Output of a DFT surrogate for real and hypothetical materials (not simulated directly):

Calculations on TlSn2Br5 (thallium tin bromide) (I4/mcm, No. 140) with ML-r²SCAN+rVV10 yield a hole mass of 1.57 mₑ.
With ML-r²SCAN+rVV10, we obtain for Cs6Zn2O5 (cesium zinc oxide) (Cm, No. 8) a hole mass of 12.8 mₑ.
With ML-r2SCAN, we obtain for TlNb2O4(IO3)3 (Ima2) a hole mass of 3.5 mₑ.
Calculations on SrTa2V2O11 (strontium tantalum vanadium oxide) (Pc, No. 7) with ML-r2SCAN yield a hole mass of 4.8 mₑ.
With ML-r²SCAN+rVV10, we obtain for HfP2Se6 (P-31c, No. 163) a hole mass of 1.35 mₑ.
With ML-r2SCAN, we obtain for GaNb(PO4)2(WO4) (Cc, No. 9) a hole mass of 4.6 mₑ.
With ML-r²SCAN+rVV10, we obtain for C12H19N5O2 (P-1) a hole mass of 9.1 mₑ.
Calculations on ordered InSb0.25P0.75 (Amm2, No. 38) with ML-r²SCAN+rVV10 yield a hole mass of 0.34 mₑ.
Calculations on Zn12InHfTi4O7N11 (Pc, No. 7) with ML-r²SCAN+rVV10 yield a hole mass of 2.58 mₑ.
Calculations on C4H3N3O4Zn (Pca21, No. 29) with ML-r²SCAN+rVV10 yield a hole mass of 6.8 mₑ.
With ML-r²SCAN+rVV10, we obtain for Rb3Ag2Cl5 (rubidium silver chloride) (Immm, No. 71) a hole mass of 1.61 mₑ.
Calculations on C2H8Cl2CuN4 (C2/c) with ML-r²SCAN+rVV10 yield a hole mass of 9.5 mₑ.
Calculations on B2S3 (P-6c2, No. 188) with ML-r2SCAN yield a hole mass of 1.68 mₑ.
With ML-r²SCAN+rVV10, we obtain for C20H14O4 (P-1, No. 2) a hole mass of 5.8 mₑ.
With ML-r²SCAN+rVV10, we obtain for Rb2CdSb(SeH)Se3 (P-1, No. 2) a hole mass of 2.49 mₑ.
Calculations on Mn6O7Cl5 (P-62m, No. 189) with ML-r²SCAN+U yield a hole mass of 6.1 mₑ.
With ML-r²SCAN+rVV10, we obtain for C15H9BrCrO3 (P-1, No. 2) a hole mass of 25.7 mₑ.
Calculations on InAl2Sb3 (indium aluminum antimonide) (P63mc, No. 186) with ML-r²SCAN+rVV10 yield a hole mass of 0.39 mₑ.
With ML-r²SCAN+rVV10, we obtain for K15Te5Br2F3 (Cc, No. 9) a hole mass of 4.5 mₑ.
Calculations on Ba2TlH7 (barium thallium hydride) (C2/c, No. 15) with ML-r2SCAN yield a hole mass of 1.12 mₑ.
Calculations on Ho4Cu3AgSn4S12 (P2, No. 3) with ML-r2SCAN yield a hole mass of 1.10 mₑ.
With ML-r²SCAN+rVV10, we obtain for C15H17ClN2 (P-1, No. 2) a hole mass of 8.9 mₑ.
With ML-r2SCAN, we obtain for Rb5(HF2)F4·2H2O (Pccn, No. 56) a hole mass of 29.6 mₑ.
With ML-r²SCAN+rVV10, we obtain for Li7Se4Cl3O6 (I4/mmm, No. 139) a hole mass of 1.74 mₑ.
With ML-r2SCAN, we obtain for Li2ZnSc2O5 (Pc) a hole mass of 2.11 mₑ.
Calculations on CsLiNi2Se2 (cesium lithium nickel selenide) (P21/m, No. 11) with ML-r²SCAN+rVV10 yield a hole mass of 2.32 mₑ.
With ML-r²SCAN+rVV10, we obtain for Cs4Na2Pb9S12 (cesium sodium lead sulfide) (R-3m, No. 166) a hole mass of 0.67 mₑ.
Calculations on Ca2MnHfO6 (calcium manganese hafnium oxide) (Pmm2, No. 25) with ML-r²SCAN+U yield a hole mass of 2.95 mₑ.
Calculations on Mn2GaTaO6 (I41) with ML-r²SCAN+U yield a hole mass of 6.2 mₑ.
Calculations on Sr2V3Ga3O14 (R3) with ML-r²SCAN+U yield a hole mass of 9.1 mₑ.
Calculations on Sr2TbMoO6 (C2/m) with ML-r²SCAN+U yield a hole mass of 5.9 mₑ.
With ML-r²SCAN+rVV10, we obtain for C12H44Br6N6O4 (P-3m1, No. 164) a hole mass of 5.9 mₑ.